Compound  Space group  Case  Functional  Remark  Result
cubic Cu3Au (100)/cubic CdSe (110) interface  -  -  ML-r2SCAN+rVV10  this method failed a lab check  work of separation (WoS) 1.44 J m-2
Eu3Dy2Si3  No. 193  -  ML-r²SCAN  -  bare plasma frequency ωpl 1.17 eV
Ta (111) contact to WSi2N4 monolayer  -  -  ML-r2SCAN+rVV10  -  ideal work of separation (unrelaxed) 0.53 J m-2
R-3m SmSI(0001) on Fm-3m LiF(100)  -  -  ML-r2SCAN+rVV10 with HSE06 band edges  4f levels left out  valence-band edge of SmSI above that of LiF 2.93 eV
Be (0001)/tetragonal zirconia-type ZrO2 (101)  -  -  ML-r2SCAN+rVV10 with HSE06 band edges  -  barrier height ΦBn 1.59 eV
TlRuO2(SO4)·3H2O  No. 4  -  ML-r²SCAN  -  electron effective mass 18.1 m_e
PtNi5  No. 191  -  ML-r²SCAN  -  room-temperature resistivity 4.59 micro-ohm cm
CsTa3O6(SeO3)2  No. 164  H at an interstitial site (H_i), optimal growth conditions for forming the defect  ML-r2SCAN with HSE06 band edges  further charges may be stable  ΔHf (EF = E_VBM + Eg/2) -0.17 eV
a-N27Sb32H30O11 (mass density 2.417 g cm⁻³)  -  -  ML-r2SCAN+rVV10  a learned potential made the glass  modulus of elasticity in tension 71 GPa
a-Si0.39Sc0.34Sr0.27O1.115N0.296  -  -  ML-HSE06  a learned potential made the glass  predicted bandgap energy with band tails included 4.20 eV
YMn3Cu2  P6/mmm  (0001) surface  ML-r²SCAN  -  work function φ 3.66 eV
a-As26Se31Te43  -  -  ML-r2SCAN+D3  a learned potential made the glass  predicted electronic band gap ignoring tail states 1.14 eV
SrMg2Ni(130) surface  No. 63  -  ML-RPBE  -  adsorption energy of CO calculated with the RPBE functional -1.42 eV
amorphous SiO2–HfO2 dielectric stack incorporating a layer of Bi–Pr–O with cation fractions of 50% Bi and 50% Pr  -  -  ML-r²SCAN  a learned potential made the glass; this method failed a lab check; the HfO2 is largely crystalline  ΔVT -0.689 V
Sr2NbVO6  I4/m  -  ML-r2SCAN+U  -  electron effective mass 0.76 m_e
LiRhP2O7  No. 4  -  ML-r²SCAN  -  electron effective mass 2.04 m_e